Surrogate-model predictions

hexagonal LaCu2 (10-11) deposited on orthorhombic IrSi (010) by ML-r2SCAN+rVV10 => interfacial work of separation 3.09 J m-2
cubic DyH2 (110) deposited on monoclinic TaON (100) by ML-r2SCAN+rVV10 (remark: this method failed a lab check: work of separation) => interfacial work of separation 1.73 J m-2
hexagonal TiB2 (10-11) deposited on rhombohedral Y2C (0001) by ML-r2SCAN+rVV10 => interfacial work of separation 2.83 J m-2
hexagonal WB2 (10-12) deposited on tetragonal YPO4 (110) by ML-r2SCAN+rVV10 (remark: this method failed a lab check: work of separation) => interfacial work of separation 0.95 J m-2